These calculated values have been blurred a little, so none is exact

1. rhombohedral YOF (yttrium oxide fluoride) (No. 166), Zn interstitial migration, rhombohedral, doubly positive: approximate DFT-HSE06 2D migration barrier in the (0 0 1) plane 2.45 eV